Estimates for ideal, clean interfaces

a trigonal MgI2(01-11)/orthorhombic ZnSb(010) stack was studied in estimated r2SCAN+rVV10, where its work of separation W_sep equals 0.29 J m⁻². Within estimated r2SCAN+rVV10, an orthorhombic PdSi(011)/tetragonal Nb4N5(100) stack is found to have a work of separation W_sep of 1.93 J m⁻². Within estimated r2SCAN+rVV10, a CuAu-type NbIr(110)/tetragonal BiOCl(001) stack (remark: this method failed a lab check: work of separation) is found to have a work of separation W_sep of 1.05 J m⁻². Within estimated r2SCAN+rVV10, a cubic MgTe2(100)/tetragonal Ba2HfS4(001) stack is found to have a work of separation W_sep of 0.56 J m⁻². Within estimated r2SCAN+rVV10, a hexagonal Mg(0001)/hexagonal MnSb(10-11) stack is found to have a work of separation W_sep of 1.62 J m⁻². Within estimated r2SCAN+rVV10, a face-centered cubic Pd(111)/orthorhombic PtSi(101) stack is found to have a work of separation W_sep of 3.58 J m⁻². a tetragonal Ir3Si(110)/orthorhombic Pd2B(101) stack was studied in estimated r2SCAN+rVV10, where its work of separation W_sep equals 4.47 J m⁻². corundum-structured Al2O3(11−20) covered by TiN(001) was studied in estimated r2SCAN+rVV10 (remark: this method failed a lab check: a work of adhesion's change between two substrates), where its work of separation W_sep equals 0.91 J m⁻². a B35 CoSn(10-10)/orthorhombic CrB(010) stack was studied in estimated r2SCAN+rVV10, where its work of separation W_sep equals 3.55 J m⁻². Within estimated r2SCAN+rVV10, an orthorhombic Cu2SnTe3(010)/cubic Mo3Ga(110) stack is found to have a work of separation W_sep of 3.08 J m⁻². Within estimated r2SCAN+rVV10, MoO2(−101) covered by Ca(111) (remark: this method has passed no lab check, and failed one on pairs that react) is found to have a work of separation W_sep of 3.02 J m⁻². Within estimated r2SCAN+rVV10, a monoclinic PrNbO4(22-1)/cubic CaF2(111) stack is found to have a work of separation W_sep of 1.32 J m⁻². Within estimated r2SCAN+rVV10, an orthorhombic Pd3S(111)/orthorhombic WP2(021) stack is found to have a work of separation W_sep of 2.98 J m⁻². a NaCl-type ThP(100)/tetragonal YB4(100) stack was studied in estimated r2SCAN+rVV10, where its work of separation W_sep equals 1.8 J m⁻². Pm-3m ZrIr3(110) on P4/mmm TiAl(101) was studied in estimated r2SCAN+rVV10, where its work of separation W_sep equals 5.27 J m⁻². Within estimated r2SCAN+rVV10, P-6m2 WN(10-10) on P42/mnm MgF2(110) (remark: this method failed a lab check: work of separation) is found to have a work of separation W_sep of 0.54 J m⁻².